Estimated by a model fitted to DFT

monoclinic hafnium oxide [P2_1/c], vacant Hf site neighboring Hf-site Lu
functional: ML-predicted HSE06 hybrid DFT
remark: shallow levels aren't counted
transition level (−/3−) above E_v: 2.18 eV

hexagonal gallium nitride, interstitial Fe atom neighboring Ga-site Be
functional: ML-predicted HSE06 hybrid DFT
remark: shallow levels aren't counted
double donor level (2+/+) above E_v: 0.37 eV

4H-silicon carbide [P6_3mc], Si-site Al neighboring Si-site Ag
functional: estimated HSE06 hybrid DFT
remark: shallow levels aren't counted
double acceptor level (−/2−) above E_v: 1.32 eV

α-Al2O3 [R-3c], P on O's site next to P on O's site
functional: surrogate HSE06 hybrid DFT
remark: shallow levels aren't counted
transition level (0/2−) above E_v: 4.74 eV